- Im-3m Mo(110)/C2/m In2Si2O7(010) interface: ML-r2SCAN+rVV10 with HSE06 band edges (remark: this method failed a lab check) Schottky barrier Φ_n 0.56 eV
- tetragonal Rb4CrS4 (P42/nmc): ML-r2SCAN+rVV10 ΔE_f -1.24 eV/atom